Estimated by a model fitted to DFT

According to ML-estimated r2SCAN+rVV10, P21/c ZnAs2(100) on Fd-3m MgIn2S4(100) has a work of separation W_sep of 0.9 J m⁻².